ML estimates

According to ML-hybrid DFT (HSE06), a Si(B) center in rhombohedral BaHf(BO₃)₂ in R-3c (remark: further charges may be stable) has a transition level above valence band (+1/0) of 3.78 eV.
At the ML-hybrid DFT (HSE06) level, the orthorhombic BeS (0 1 1) surface in Pnma (from the bulk band edges) shows an ionization energy of 7.13 eV.
According to ML-hybrid DFT (HSE06), tetragonal CaInO in P4/nmm has an estimated band gap of 0.00 eV.
At the ML-DFT (r2SCAN) level, BaMg5Pt2 in Immm shows a formation energy of -0.59 eV/atom.
According to ML-r2SCAN+rVV10, tetragonal AlGaAs₂(100) [zincblende (110)]/orthorhombic Ca₂Si(011) (remark: this method failed a lab check) has a work of separation of 1.39 J/m².
According to ML-r2SCAN+rVV10, WAsSbS glass (atomic ratio W:As:Sb:S = 11:32:23:34) (remark: a learned potential made the glass) has a Young's modulus of 29.2 GPa.
At the ML-DFT (r2SCAN) level, the hexagonal TiVZnC (10-10) surface in P6₃mc shows a work function of 3.93 eV.
According to ML-r2SCAN+rVV10, orthorhombic AlSnON in Pca2₁ has a bulk modulus of 56 GPa.
According to ML-r2SCAN+rVV10 with HSE06 band edges, hexagonal CaAgP(10-10) covered by cubic ZnGa₂O₄(111) has a valence offset (film less substrate) of -4.11 eV.
According to ML-DFT (r2SCAN), triclinic Sr₆BeSi₆O₁₈ in P1 has a formation energy of -3.15 eV/atom.
At the ML-DFT (r2SCAN) level, monoclinic Lu₁₅Zr₅Pt₁₂ in P2₁/m shows a bulk modulus of 103 GPa.
According to ML-r2SCAN+rVV10, Ag(111) on CaTiO3(001) (orthorhombic perovskite structure) (remark: this method failed a lab check) has a work of separation of 0.72 J/m².
At the ML-r2SCAN+U level, paired Sc-on-Mn and Mn-on-Sc antisites in monoclinic Mn₂ScTaO₆ in P2₁/c (charge: 0) shows an energy to exchange two nearby atoms of 0.46 eV.
At the ML-r2SCAN with HSE06 band edges level, a F(O) center in monoclinic Y₂Mo₄O₁₅ in P2₁/c (under the most favorable growth conditions for the defect) (remark: further charges may be stable) shows a formation energy with Fermi level in mid gap of 0.35 eV.
At the ML-DFT (r2SCAN) level, a dilute Mn dopant in fcc Sn shows a heat of solution from its element of 0.50 eV.
At the ML-r2SCAN+rVV10 with HSE06 band edges level, a V(Cl) center in monoclinic CsAgCdCl₄ in P2₁/m (remark: further charges may be stable) shows a transition level above valence band (0/-1) of 2.84 eV.